YS on AlP(001) | ML-r2SCAN | interfacial energy σ: 0.42 J/m2
PtGe₂–c-BN(110) interface | ML-r2SCAN | interfacial energy σ: 3.73 J/m2